According to ML-r2SCAN, TiC on BAs(001) has an interface energy of 0.9 J/m².
According to ML-r2SCAN+rVV10, Ba7Bi2AsO2 [I-4] has a shear modulus of 18 GPa.
According to ML-r2SCAN, Y11Ta3O24 [P1] (remark: without LO-TO splitting) has a highest zone-center phonon frequency of 801 cm-1.
According to ML-r2SCAN+U, LaMnSbO(001) [P4/nmm] (from the bulk band edges) has an ionization energy of 4.7 eV.
At the ML-r2SCAN level, Na16CrMo3Se20(11-1) [Cc] shows an adsorption energy of O by r2SCAN of 1.1 eV.
According to ML-HSE06, Be3TlCd2Cl11 [P-1] has an estimated band gap of 5.5 eV.
At the ML-r2SCAN+rVV10 with HSE06 band edges level, the Ti2CCl2–ML WSe2 interface (remark: this method failed a lab check) shows an electron barrier of 1.2 eV.
At the ML-r2SCAN+rVV10 level, ordered Zn0.5Cd0.5Te0.375Se0.375S0.25(130) [Cc] (from the bulk band edges) shows an ionization energy of 5.7 eV.
According to ML-r2SCAN, Ca2Ti3O8(31-1) [C2/m] (from the bulk band edges) has an ionization energy of 6.8 eV.
According to ML-r2SCAN with HSE06 band edges, Al-site Ag in ordered Ga0.75Al0.25As [P-43m] (under the most favorable growth conditions for the defect) (remark: further charges may be stable) has a formation energy with Fermi level in mid gap of 1.3 eV.
According to ML-HSE06, N-site C in AlN [Fm-3m] (remark: further charges may be stable) has a transition level above valence band (0/-1) of 0.8 eV.
According to ML-r2SCAN, Li4Ca2SiTe2 [P-3m1] has an electronic permittivity by r2SCAN of 7.9.
According to ML-r2SCAN+rVV10 with HSE06 band edges, the Cd(10-10)–ML BiOI interface (remark: this method failed a lab check) has an electron barrier of -0.4 eV.
According to ML-r2SCAN, SmBi2S4I [P4/mmm] has an electronic permittivity of 9.
According to ML-HSE06, on the structure from r2SCAN+U, LiCoFeO4 [Imma] has an electronic permittivity of 5.7.
At the ML-r2SCAN+rVV10 level, Tl2Cu2SnTe4(100) [Fmm2] shows an ionization energy of 4.6 eV.